Estimated by a model fitted to DFT

[surrogate r²SCAN+rVV10] cubic SrMg(110)/TaN(11-20) (P-6m2): interfacial work of separation = 2.31 J m-2
[surrogate r²SCAN+rVV10] rhombohedral BaSnF6(10-10)/polar orthorhombic ZrO2(100): interfacial work of separation = 1.24 J m-2
[surrogate r²SCAN+rVV10] D019 Ti3Al(10-10)/β-Co(110): interfacial work of separation = 4.71 J m-2
[surrogate r²SCAN+rVV10] monoclinic Ta2Se3(10-1)/cubic Nb3Ge(100): interfacial work of separation = 1.91 J m-2
[surrogate r²SCAN+rVV10] R-3c ScBO3(10-11) on P2/c ScNbO4(010): interfacial work of separation = 1.26 J m-2
[surrogate r²SCAN+rVV10] rhombohedral CaMgC2O6(10-11)/TiO2(101) (P42/mnm): interfacial work of separation = 0.65 J m-2
[surrogate r²SCAN+rVV10] tetragonal CuAl2(101)/monoclinic Ga2O3(100) (remark: this method failed a lab check: work of separation): interfacial work of separation = 0.98 J m-2
[surrogate r²SCAN+rVV10] cubic TiC(100)/hexagonal MoP(10-11): interfacial work of separation = 3.08 J m-2
[surrogate r²SCAN+rVV10] Ru(0001) on YOF(0001) (remark: this method failed a lab check: a work of adhesion's change between two substrates): interfacial work of separation = 0.65 J m-2
[surrogate r²SCAN+rVV10] H-phase Ti2AlN(0001)/orthorhombic ZnAs(010) (remark: this method failed a lab check: work of separation): interfacial work of separation = 3.4 J m-2
[surrogate r²SCAN+rVV10] α-SeO2(100)/tetragonal Ba4Sb2O(001): interfacial work of separation = 0.77 J m-2
[surrogate r²SCAN+rVV10] rhombohedral As(0001)/tetragonal RbAlF4(100) (remark: this method failed a lab check: work of separation): interfacial work of separation = 0.21 J m-2
[surrogate r²SCAN+rVV10] orthorhombic PdSi(101)/cubic CaO(100) (remark: this method failed a lab check: work of separation): interfacial work of separation = 0.74 J m-2
[surrogate r²SCAN+rVV10] cubic Ba3SnO(110)/pyrochlore Gd2Sn2O7(110) (remark: this method failed a lab check: work of separation): interfacial work of separation = 1.18 J m-2
[surrogate r²SCAN+rVV10] hexagonal PtSn(10-10)/face-centered cubic Al(100): interfacial work of separation = 1.97 J m-2
[surrogate r²SCAN+rVV10] orthorhombic Pd3B(001)/TiAl3-type NbGa3(001): interfacial work of separation = 3.03 J m-2